Estimates for ideal, clean interfaces

crystal  theory  remark  ideal work of separation (W_sep) [J/m2]
P42/mnm TaO2(100) on R-3m Ti5Al2C3(0001)  ML-estimated r2SCAN+rVV10  -  3.23
GaN(0001)B [P63mc] covered by TmAu(111) [Pm-3m]  ML-estimated r2SCAN+rVV10  this method failed a lab check: work of separation  3.5